Crystal & Space group & System & Method & Result \\
\hline
C4H4BrN2NaO3 & C2/c & - & ML-r2SCAN + SOC & conduction-electron spin splitting 0.0 meV \\
ZnIrNbO6 & P42nm & at 300 K & ML-DFT (r2SCAN) & κ_lat (c axis) 4.6 W m⁻¹ K⁻¹ \\
In0.4375Ga0.5625As0.25P0.75–Al0.4375In0.5625P heterointerface, pseudomorphic on In0.3125Ga0.6875As(001) & - & - & ML-HSE06 + SOC & predicted band gap of the first layer 1.41 eV \\
MgPdTeO6 & P312 & - & ML-r2SCAN shifted to the HSE06 gap & optical anisotropy Δn in the long-wavelength limit 0.248 \\